Ca₄Te₉As₂₀P (space group Pmc2₁) by ML-r²SCAN+rVV10 -> interband imaginary permittivity ε″ at 1.5 eV 16.5
Ba₁₂Co₃Te₈Pd₁₀Au₃ (space group C2/m) by ML-r²SCAN+rVV10 -> interband imaginary permittivity ε″ at 1.5 eV 10.5
La4Al14CoMo2Rh25 (space group P-6) by ML-DFT (r2SCAN) -> interband imaginary permittivity ε″ at 1.5 eV 32.1
Y₃P₄Ru₇Rh₃ (space group C2/m) by ML-DFT (r2SCAN) -> interband imaginary permittivity ε″ at 1.5 eV 32.7
NiPdP (space group P2₁/m) by ML-DFT (r2SCAN) -> interband imaginary permittivity ε″ at 1.5 eV 19.1
MgPtSi (space group Pbcn) by ML-DFT (r2SCAN) -> interband imaginary permittivity ε″ at 1.5 eV 23.8
SMgZn₄ (space group Immm) by ML-DFT (r2SCAN) -> interband imaginary permittivity ε″ at 1.5 eV 28.0
Ba₈LaIn₄SnRhN₂ (space group R3̄m) by ML-DFT (r2SCAN) -> interband imaginary permittivity ε″ at 1.5 eV 13.6
IrNiSb (space group P21/m) by ML-DFT (r2SCAN) -> interband imaginary permittivity ε″ at 1.5 eV 28.7
Nb₄WGe₃ (space group I4/mcm) by ML-DFT (r2SCAN) -> interband imaginary permittivity ε″ at 1.5 eV 29.2
LaZr2F4 (space group I4/mmm) by ML-DFT (r2SCAN) -> interband imaginary permittivity ε″ at 1.5 eV 5.26
NiPd₂Ba₂ (space group R3̄m) by ML-DFT (r2SCAN) -> interband imaginary permittivity ε″ at 1.5 eV 13.6
YMg₆Ga (space group Amm2) by ML-DFT (r2SCAN) -> interband imaginary permittivity ε″ at 1.5 eV 32.7
BaLa₂Ag₂Si₂ (space group R3̄m) by ML-DFT (r2SCAN) -> interband imaginary permittivity ε″ at 1.5 eV 19.2
Ba2BiPtO6 (space group Fm-3m) by ML-DFT (r2SCAN) -> interband imaginary permittivity ε″ at 1.5 eV 1.14
HfPd₄Mg₂Ga (space group P4/mmm) by ML-DFT (r2SCAN) -> interband imaginary permittivity ε″ at 1.5 eV 10.7